crystal & space group & method & adsorption energy of Cl by RPBE [eV] \\
\hline
TaNiP(210) surface & Pnma & ML-RPBE & -1.5 \\